Output of a DFT surrogate for known or invented materials

AgAlO2(10-10)/InVO4(010) | ML-r2SCAN+rVV10 with HSE06 band edges | valence band lineup (AgAlO2 measured from InVO4): 2.2 eV
Mg3Nb6O11(0001)/SiC(110) [F-43m] | ML-r2SCAN+rVV10 with HSE06 band edges | valence band lineup (Mg3Nb6O11 measured from SiC): 1.2 eV
GeS(001)/NaI(100) | ML-r2SCAN+rVV10 with HSE06 band edges | valence band lineup (GeS measured from NaI): 1.1 eV
CaMoO4(001)/MgB7(011) | ML-r2SCAN+rVV10 with HSE06 band edges | valence band lineup (CaMoO4 measured from MgB7): -3.5 eV
Ba3Nb2O8(0001)/PoO2(111) | ML-r2SCAN+rVV10 with HSE06 band edges | valence band lineup (Ba3Nb2O8 measured from PoO2): -0.5 eV
SrGeTeO6(11-20)/GeS(100) | ML-r2SCAN+rVV10 with HSE06 band edges | valence band lineup (SrGeTeO6 measured from GeS): -3.5 eV
GeSb2Te4(0001)/CdF2(111) | ML-r2SCAN+rVV10 with HSE06 band edges | valence band lineup (GeSb2Te4 measured from CdF2): 4.5 eV
Mg2SiO4(100)/MgB7(010) | ML-r2SCAN+rVV10 with HSE06 band edges | valence band lineup (Mg2SiO4 measured from MgB7): -3.8 eV